Output of a DFT surrogate for real and hypothetical materials (not simulated directly)

Ni6FeO7 (space group P63/mmc)
functional: ML-r2SCAN+U
formation energy from the elements: -1.21 eV/atom